Machine-learning estimates, not calculations

Formula	Symmetry	System	Theory	Remark	Result
hafnon (HfO4Si)	-	Cu-W pair (Cu_{Si}–W_{Hf})	surrogate HSE06	shallow levels aren't counted	transition level above valence band (-5/-6) 7.1 eV
diamond cubic Si	Fd-3m	Sn on Si's site next to interstitial Mn	surrogate HSE06	shallow levels aren't counted	transition level above valence band (+1/0) 1.03 eV
ferroelectric orthorhombic HfO2	-	Lu-Y pair (Lu_{Hf}–Y_{Hf})	ML-predicted HSE06	-	binding energy (positive if they attract) (Lu_Hf(+1) + Y_Hf(+1) → Lu_Hf–Y_Hf(+2)) 0.7 eV
theta-Al2O3	-	F-Mn pair (F_{O}–Mn_{i})	ML-HSE06	-	binding energy (positive if they attract) (Fermi level at the conduction band's bottom) 1.07 eV
HfO4Zr	Pc	In-Sr pair (In_{Zr}–Sr_{Hf}), long-range-ordered alloy	ML-estimated HSE06	shallow levels aren't counted	transition level above valence band (+2/+1) 0.39 eV
wurtzite BeO	P63mc	F on O's site next to Sb on Be's site	ML-HSE06	-	binding energy (positive if they attract) (Fermi level at the valence band's top) -2.16 eV
NiSi	Pnma	vacancy-mediated Mo diffusion on the Si sublattice, orthorhombic	estimated r²SCAN	-	migration barrier 1.75 eV
4H-SiC	P63mc	Be on C's site next to Mg on Si's site	ML-HSE06	shallow levels aren't counted	transition level above valence band (-1/-2) 1.74 eV
rutile O2Sn	P4_2/mnm	Ca-N pair (Ca_{Sn}–N_{O})	ML-estimated HSE06	-	binding energy (positive if they attract) (Fermi level at mid-gap) 1.52 eV
alpha-quartz SiO2	P3221	Sr on Si's site next to interstitial Na	ML-estimated HSE06	-	binding energy (positive if they attract) (Fermi level at the valence band's top) -0.36 eV
WSe2	P63/mmc	As migration by the interstitial mechanism, bulk 2H, charge +1	ML-predicted r²SCAN	-	migration barrier 1.01 eV
cubic Y2O3	Ia-3	Si on Y's site next to interstitial Cu	ML-HSE06	-	binding energy (positive if they attract) (between neutral defects) 2.36 eV
GaN	-	Cu-N pair (Cu_{i}–N_{i})	ML-HSE06	-	binding energy (positive if they attract) (between neutral defects) 2.24 eV
m-O2Zr	-	Al-Si pair (Al_{Zr}–Si_{Zr})	surrogate HSE06	-	binding energy (positive if they attract) (Al_Zr(-1) + Si_Zr(-2) → Al_Zr–Si_Zr(-3)) 0.14 eV
zinc-blende AsB	-	C-Mg pair (C_{As}–Mg_{B})	estimated HSE06	-	binding energy (positive if they attract) (Fermi level at the valence band's top) 0.66 eV
zinc-blende CdTe	F-43m	Ga on Te's site next to Se on Te's site	ML-predicted HSE06	-	binding energy (positive if they attract) (Ga_Te(+1) + Se_Te(0) → Ga_Te–Se_Te(+1)) 0.2 eV